| Crystal | Symmetry | System | Functional | Remark | Result |
|---|---|---|---|---|---|
| triclinic Ba1 F1 Sb1 Se2 | P$\bar{1}$ | (012) facet, from the bulk band edges | ML-HSE | - | valence band maximum below the vacuum level 5.41 eV |
| a-Zr$_{36.1}$La$_{1.5}$O$_{38}$N$_{24.3}$ | - | - | ML-r²SCAN | a learned potential made the glass | ε(0) 28.7 |
| a-Ge$_{22.1}$Ga$_{13.5}$O$_{64.4}$ | - | - | ML-r2SCAN+rVV10 | a learned potential made the glass | elastic modulus (E) 65 GPa |
| cubic Ge | Fd$\bar{3}$m | Ti on a lattice site (Ti$_\text{Ge}$), in the growth regime where the defect forms most readily | ML-r2SCAN with HSE06 band edges | further charges may be stable | defect formation energy E^f for a mid-gap Fermi level 2.58 eV |
| tetragonal Gd1 O8 P2 Y1 | I$\bar{4}$m2 | temperature: 300 K | ML-r²SCAN | - | lattice contribution to thermal conductivity in the isotopically pure limit 10.4 W m⁻¹ K⁻¹ |
| tetragonal double perovskite Sr$_2$CaWO$_6$ | - | - | ML-r²SCAN | - | m$_e$* 1.07 mₑ |
| monoclinic Ag2 Cd6 Ga3 Te12 Tl1 | C2 | antisite Ag on the Cd sublattice (Ag$_\text{Cd}$) | ML-DD-RSH-CAM | further charges may be stable | charge-state transition level (0/-1) referenced to the VBM 0.08 eV |
| cubic O1 Sr1 | Fm$\bar{3}$m | interstitial N (N$_\text{i}$) | an ML model of the study of a defect (r2SCAN, against HSE06's band edges) | further charges may be stable | defect formation enthalpy at mid-gap E$_F$ under the growth conditions most favourable to the defect 4.50 eV |